Estimates for ideal, clean interfaces

ML-estimated r²SCAN+rVV10 gives Ag(111) bonded to α-silicon nitride-structured Si3N4(0001) (remark: this method failed its lab check) a work of separation of 0.8 J/m².
ML-estimated r²SCAN+rVV10 predicts that I-4 ZnAl2Te4(100) on Pbam PbZrO3(001) has a work of separation of 0.3 J/m².
ML-estimated r²SCAN+rVV10 gives NbIr(101) on top of La10Si8O3(10-10) a work of separation of 3.1 J/m².
ML-estimated r²SCAN+rVV10 predicts that Pm-3m ScPd3(110) on P4/nmm BaZrN2(001) (remark: this method failed a lab check: work of separation) has a work of separation of 1.6 J/m².
ML-estimated r²SCAN+rVV10 gives CuAl(11-2) on top of TiRe(100) a work of separation of 4.3 J/m².
ML-estimated r²SCAN+rVV10 gives CoPt(100) on top of AlSb(110) (remark: this method failed a lab check: work of separation) a work of separation of 2.4 J/m².
ML-estimated r²SCAN+rVV10 gives FeAl3Si2(001) on top of InP(100) (remark: this method failed a lab check: work of separation) a work of separation of 2.3 J/m².
ML-estimated r²SCAN+rVV10 predicts that Ba(110) on HfO2(001) (tetragonal zirconia structure) (remark: this method failed a lab check: a work of adhesion's change between two substrates) has a work of separation of 1.3 J/m².